| Formula | Symmetry | Case | Theory | Remark | Result |
|---|---|---|---|---|---|
| PtTe2/ML SnSe contact | - | - | ML-r²SCAN+rVV10 with HSE06 band edges | this method failed a lab check | n-SBH 0.93 eV |
| NH2 | Fm-3m | - | ML-DFT (r2SCAN) | - | shear modulus μ 26.3 GPa |
| amorphous Si0.64B0.28Al0.08Ox | - | - | ML-r²SCAN+rVV10 | a learned potential made the glass | per-atom formation energy -2.87 eV per atom |
| ScLiVF6 | P1 | - | ML-r²SCAN+U+rVV10 and HSE06 | - | ε_inf 2.27 |
| amorphous TaBOx (Ta:B = 80:20) | - | - | ML-r²SCAN with HSE06's shift | a learned potential made the glass; this method failed a lab check | predicted Tauc-plot optical bandgap 4.74 eV |
| YScO3/LaGa0.5In0.5O3 on SrTiO3(001) | - | - | an ML model of a dielectric-dependent hybrid + spin-orbit coupling | this method failed a lab check | conduction band offset E_c(LaGa0.5In0.5O3) − E_c(YScO3) -1.39 eV |
| Ru6MoFe | P4/mmm | - | ML-DFT (r2SCAN) | - | E_form 0.04 eV per atom |
| KNbO3/Ba0.5Pb0.5Sn0.5Ti0.5O3 on KTa0.25Nb0.75O3(001) | - | - | an ML model of a dielectric-dependent hybrid + spin-orbit coupling | this method failed a lab check | valence band offset E_v(KNbO3) − E_v(Ba0.5Pb0.5Sn0.5Ti0.5O3) -0.42 eV |
| Sr2MgAsN | P21/m | - | ML-hybrid DFT (HSE06) | - | ε_inf 6.71 |
| ZrV2O5 | Pmc21 | - | ML-r²SCAN+U | - | predicted bandgap 1.04 eV |
| K3Nb2I9 | P63/mmc | - | ML-r²SCAN+rVV10 | - | effective mass of holes 2.71 m₀ |
| Ir4InZr3 | Imm2 | - | ML-r²SCAN, quasi-harmonic to first order | - | r²SCAN orientation-averaged coefficient of linear thermal expansion at 300 K 8.0 10⁻⁶/K |
| HfSi2O6 | C2 | - | ML-DFT (r2SCAN) | - | direction-averaged phonon thermal conductivity of the isotopically pure crystal at 300 K from the Boltzmann transport equation with r2SCAN 3.8 W/mK |
| BaCaSn4 | F-43m | - | ML-DFT (r2SCAN) | - | bulk modulus B_0 38.5 GPa |
| Ni3In | Imm2 | - | ML-DFT (r2SCAN) | - | resistivity ρ at 300 K 10.1 μΩ-cm |
| Zn4P6N12Se | I-43m | point defect V_Se^{0}, Se-rich limit | ML-DFT (r2SCAN) | - | ΔE_f 4.83 eV |